# Neural-network predictions for materials that may not exist

## Td-WTe2/ML Sb2Te3 junction
ML-r²SCAN+rVV10 results
ideal work of separation (unrelaxed): 0.26 J/m2

## Au(001) coating on YVO4(110) (zircon structure)
ML-r²SCAN+rVV10 with HSE06 band edges results
E_c − E_F at the interface: 0.61 eV

## GaAs0.375Sb0.625/In0.1875Al0.8125As0.5Sb0.5, coherently strained to (001)-oriented InP
ML-HSE06 + spin-orbit coupling results
remark: this method failed a lab check
barrier height for holes going from the first layer to the second layer: 0.44 eV

## 2L-KF(H2O)2
ML-r²SCAN+rVV10 results
remark: this method failed a lab check
interlayer separation energy: 0.563 J/m2

## C12H14O7 [P2_1, no. 4]
ML-r²SCAN+rVV10 results
estimated E_gap: 4.19 eV

## Cu2HfP2 [P-3m1, no. 164]
ML-PBEsol + spin-orbit coupling results
resistivity ρ at 300 K: 22.1 μΩ cm

## AuSnCo16Al14La [Cm, no. 8]
ML-r2SCAN results
heat of formation: -0.37 eV/atom

## C26H36N4O6 [P-1, no. 2]
ML-r²SCAN+rVV10 results
valence-band hole effective mass: 9.8 m_0

## orthorhombic BaSi2O5(100)/trigonal HfS2(0001)
ML-r²SCAN+rVV10 with HSE06 band edges results
barrier height for holes going from the film to the substrate: 0.34 eV

## Zr3InN2 [P6_3/mmc, no. 194]
ML-r2SCAN results
modulus of elasticity in shear: 102 GPa

## AlScCa3Sb4 [P1, no. 1]
ML-r²SCAN+rVV10 results
remark: without LO-TO splitting
ω_max(Γ): 310 cm⁻¹

## ZnCo8Zr3 [R3m, no. 160]
ML-r2SCAN results
plasma frequency: 2.56 eV

## Mn3Sr4O10 [Cmce, no. 64]
ML-r²SCAN+U results
valence-band hole effective mass: 10.9 m_0

## Pd(111) coating on LaInO3(001) (orthorhombic perovskite structure)
ML-r²SCAN+rVV10 with HSE06 band edges results
E_c − E_F at the interface: 2.10 eV

## Ca9GeO11 [P2_1/c, no. 14], missing Ca atom (V_Ca), optimal growth conditions for forming the defect
ML-r²SCAN with HSE06 band edges results
remark: further charges may be stable
formation energy with the Fermi level at midgap: 0.48 eV

## amorphous SiO2/HfO2 stack with an oxide layer whose cations are 50% thallium and 50% strontium
ML-r2SCAN results
remark: a learned potential made the glass; this method failed a lab check; the HfO2 is largely crystalline
ΔV_th: -1.188 V

## Cr6Sr3O11 [P-3m1, no. 164]
ML-r²SCAN+rVV10 results
B_0: 142 GPa

## In0.9375Al0.0625As/In0.3125Al0.6875As, coherently strained to (001)-oriented In0.875Al0.125As
ML-HSE06 + spin-orbit coupling results
remark: this method failed a lab check
barrier height for electrons going from the first layer to the second layer: 0.82 eV

## RhMn2Mo [Fm-3m, no. 225]
ML-r2SCAN results
plasma frequency: 3.74 eV

## Rb2S2 [P-62m, no. 189], As incorporated on the S sublattice (As_S)
ML-HSE06 results
remark: further charges may be stable
acceptor ionization energy (0/-1): 2.08 eV

## ZnCuBiGeSe4 [Pc, no. 7], neutral missing Zn atom (V_Zn), Zn-rich limit
ML-r²SCAN+rVV10 results
E_f: 1.80 eV

## Pt8SnGa6La [P6_3/mmc, no. 194]
ML-r2SCAN results
modulus of elasticity in shear: 55 GPa

## AlInP2 [I-42d, no. 122], Mn incorporated on the In sublattice (Mn_In), optimal growth conditions for forming the defect
ML-r²SCAN with HSE06 band edges results
remark: further charges may be stable
formation energy with the Fermi level at midgap: 0.59 eV

## BaHf0.5Ge0.5O3/LaSc0.5Lu0.5O3, coherently strained to (001)-oriented LaAl0.5Ga0.5O3
an ML model of a dielectric-dependent hybrid + spin-orbit coupling results
remark: this method failed a lab check
barrier height for electrons going from the first layer to the second layer: 0.56 eV

## Ru2Se3 [R-3m], Ru migration by the vacancy mechanism, charge: 3, path: the easiest
ML-r²SCAN+rVV10 on a learned potential's paths results
migration barrier: 1.70 eV

## DyLaO3 [Pnma, no. 62]
ML-r²SCAN+rVV10 results
effective mass of electrons: 3.6 m_0

## InCdScS3 [Cm, no. 8]
ML-r²SCAN and r²SCAN+rVV10 results
ε(0): 23.3

## Na10Zr7N2 [P-6m2, no. 187], (0001) face
ML-PBEsol results
E_vac − E_F: 3.02 eV

## Fm-3m LiI(110) on F-43m InP(110)
ML-r²SCAN+rVV10 with HSE06 band edges results
barrier height for holes going from the film to the substrate: -1.12 eV

## a-Co64W10B26 (at.%)
ML-r2SCAN results
remark: a learned potential made the glass
formation energy: 0.04 eV/atom

## Tl16Mo15O48Zn [P1, no. 1]
ML-r²SCAN+U results
B_0: 46.2 GPa

## Zn2BiNa3O6 [C2/m, no. 12]
ML-r2SCAN results
heat of formation: -1.56 eV/atom